We used a machine-learned model to estimate what the named method would give for every value below; these are not calculations or measurements. Some random noise has been added.

With exchange and correlation described by estimated r2SCAN, the interface segregation energy for a single Ag interstitial at the Hf5Si3 (Mn5Si3 type)/Ge(110) interface (remark: an idealized interface) is about -2.5 eV.
Evaluating the dopant segregation energy for the Be-on-Ge substitution located at the Ge(001)/Ir boundary (remark: an idealized interface) with estimated r2SCAN gives -0.73 eV.
Note on an interface between ZrSi2 and Si(110) containing the Li_i defect (remark: an idealized interface): segregation energy per dopant atom with estimated r2SCAN is -1.3 eV.
For Bi at a site normally held by Ge at an interface site in the Sc/Ge(001) stack (remark: an idealized interface), the estimated r2SCAN interfacial dopant segregation energy is -0.8 eV.
In the case of an interface between V (bcc) and Si(110) containing the Pt interstitial (remark: an idealized interface), the segregation energy (best interface site versus semiconductor bulk, negative values favour pile-up) from estimated r2SCAN is -2.7 eV.
Within the estimated r2SCAN approximation, the bulk-to-interface transfer energy (dopant energy at the best interface site minus that in the semiconductor) for Sn at a site normally held by Si at an interface site in the VPt/SiGe(110) stack (remark: an idealized interface) takes the value -0.3 eV.
In estimated r2SCAN, the interface segregation energy (referenced to the dopant inside the semiconductor, negative if the best interface site attracts it) associated with the Ni_i defect at the plane of contact between LaZn (relaxed from COD 9008827) and Si(001) (remark: an idealized interface) is -1.60 eV.
We report the estimated r2SCAN dopant segregation energy (positive if the dopant prefers the semiconductor interior to every interface site) for the BeAu/Si(111) heterointerface hosting the Ni interstitial (remark: an idealized interface) as about -0.96 eV.
The entry for substitutional B in the interfacial region of Er2Pt/Si(001) (remark: an idealized interface) records the estimated r2SCAN segregation energy (dopant energy at the best interface site minus that inside the semiconductor) as -1.1 eV.
Estimated r2SCAN | interstitial Cr at the boundary between SiGe(001) and a film of V3Si (A15) (remark: an idealized interface) | interfacial segregation energy | -3.02 eV
The table lists the estimated r2SCAN interfacial dopant segregation energy for the Ca5Ge3/Ge(001) heterointerface hosting an interstitial Mo atom (remark: an idealized interface) as -1.4 eV.
With exchange and correlation described by estimated r2SCAN, the segregation energy (negative when the best interface site is more stable than a site inside the semiconductor) for one Ta atom in an interstitial position at the plane of contact between amorphous Y2O3 and Si(001) (remark: an idealized interface; a learned potential made the glass) is 0.10 eV.
The table lists the estimated r2SCAN interface segregation energy for an interface between TaPd3 and Ge(001) containing Hf at an interstitial site (remark: an idealized interface) as about -2.90 eV.
